Estimates, from a fitted model

For each compound: ML-estimated room-temperature resistivity [μΩ cm]; ML-estimated enthalpy of formation from the elements [eV/at.]; ML-estimated volume per atom [Å³ per atom]; ML-estimated thermal conductivity [W/(m K)]
MnIn | 47 -0.02 18.1 20.1
Eu2Cd3Ag9As7 | 110 -0.31 21 3.35
Pd0.37Au3.63 | 4.2 -0.03 16.7 176
IrH2 | 24 0.09 7.4 37.1
PrTiInGe | 110 -0.66 22 3.85
PdPb | 24 -0.36 21 31.6
Na1.8Mo6S5.7O0.3 | 120 -0.84 18.9 2.48
In8Ir2S | 230 -0.31 23 2.39